Machine-learning estimates, not calculations

estimated r2SCAN+rVV10 run on cubic ZrRh3(100)/rhombohedral Ca2AsI(10-14) interface (remark: this method failed a lab check: work of separation) finished: work of separation = 1.9 J/m²
estimated r2SCAN+rVV10 run on CsCl-type NdZn(100)/orthorhombic Rh2O3(010) interface (remark: this method failed a lab check: work of separation) finished: work of separation = 4.4 J/m²